Rough figures, taken from calculations and perturbed at random.

The approximate DFT-r2SCAN prediction for the shift of the band offsets (Si0.5Ge0.5 less Si) of Sn in place of Ge or Si at the interface of Si0.5Ge0.5 on Si(001) (1.69×10¹⁴ per cm²) (remark: the alloy is an ordered stand-in) is -0.01 eV.
Based on approximate DFT-r2SCAN, the shift of the band offsets (GaAs less Ge) for substitutional Si on the Ge site at the GaAs/Ge(001) interface (2D concentration of 0.78×10¹⁴ atoms per cm²) is estimated at 0.00 eV.
For a system consisting of scandium sitting on gallium or indium sites where the In0.25Ga0.75As layer meets the underlying GaAs(001) (2D concentration of 1.56×10¹⁴ atoms per cm²), the approximate DFT-r2SCAN shift of the band offsets (In0.25Ga0.75As less GaAs) is about 0.0 eV.
Evaluating the shift of the band offsets (Ge less Si0.25Ge0.75) for Pb_Ge or Pb_Si at the Ge/Si0.25Ge0.75(001) heterointerface (2D concentration of 0.79×10¹⁴ atoms per cm²) (remark: the alloy is an ordered stand-in) with approximate DFT-r2SCAN gives about 0.0 eV.
Next is carbon occupying Ge or Si lattice sites at the interface of Si0.75Ge0.25 on (001)-oriented silicon (2D concentration of 1.69×10¹⁴ atoms per cm²) (remark: the alloy is an ordered stand-in), where approximate DFT-HSE06 puts the shift of the band offsets (Si0.75Ge0.25 less Si) at 0.0 eV.
Our approximate DFT-HSE06 estimate of the shift of the band offsets (In0.25Ga0.75N less GaN) for Sc in place of Ga or In at the interface of In0.25Ga0.75N on GaN(0001) (2.85×10¹⁴ per cm²) (remark: a nearly equal site gives another shift) is about 0.1 eV.
The approximate DFT-r2SCAN value of the shift of the band offsets (Al0.25Ga0.75As less GaAs) for the chlorine interstitial at the interface between Al0.25Ga0.75As and the GaAs(001) substrate (2D concentration of 1.56×10¹⁴ atoms per cm²) is 0.05 eV.
According to approximate DFT-r2SCAN, the shift of the band offsets (AlAs less GaAs) for boron sitting on aluminum or gallium sites where the AlAs layer meets the underlying GaAs(001) (2D concentration of 1.56×10¹⁴ atoms per cm²) equals 0.0 eV.
The approximate DFT-r2SCAN number for the shift of the band offsets (Si0.5Ge0.5 less Si) of lead occupying Ge or Si lattice sites at the interface of Si0.5Ge0.5 on (001)-oriented silicon (2D concentration of 1.69×10¹⁴ atoms per cm²) (remark: the alloy is an ordered stand-in) is about 0.00 eV.
Note that the approximate DFT-r2SCAN shift of the band offsets (In0.25Ga0.75As less GaAs) for N_As at the In0.25Ga0.75As/GaAs(001) interface (2D concentration of 0.78×10¹⁴ atoms per cm²) is about 0.0 eV.
Question: For substitutional S on the Ge site at the GaAs/Ge(110) interface (2D concentration of 1.46×10¹⁴ atoms per cm²) (remark: another sort of site lies lower), what is the shift of the band offsets (GaAs less Ge) in approximate DFT-HSE06? Answer: about 0.4 eV.
The approximate DFT-r2SCAN value of the shift of the band offsets (In0.5Ga0.5P less GaAs) for boron sitting on gallium or indium sites where the In0.5Ga0.5P layer meets the underlying GaAs(001) (2D concentration of 1.56×10¹⁴ atoms per cm²) is about 0.00 eV.
Approximate DFT-r2SCAN shift of the band offsets (Si0.75Ge0.25 less Si) for tin occupying Ge or Si lattice sites at the interface of Si0.75Ge0.25 on (001)-oriented silicon (2D concentration of 0.42×10¹⁴ atoms per cm²) (remark: the alloy is an ordered stand-in): 0.01 eV.
With exchange and correlation described by approximate DFT-r2SCAN, the shift of the band offsets (In0.25Ga0.75As less GaAs) for aluminum sitting on gallium or indium sites where the In0.25Ga0.75As layer meets the underlying GaAs(001) (2D concentration of 1.56×10¹⁴ atoms per cm²) is 0.0 eV.
In the case of lead occupying Ge or Si lattice sites at the interface of Si0.75Ge0.25 on (110)-oriented silicon (2D concentration of 0.6×10¹⁴ atoms per cm²) (remark: the alloy is an ordered stand-in), the shift of the band offsets (Si0.75Ge0.25 less Si) from approximate DFT-r2SCAN is 0.0 eV.
In approximate DFT-HSE06, the shift of the band offsets (In0.5Al0.5P less In0.5Ga0.5P) associated with Sb in place of P at the interface of In0.5Al0.5P on In0.5Ga0.5P(001) (1.55×10¹⁴ per cm²) is -0.01 eV.
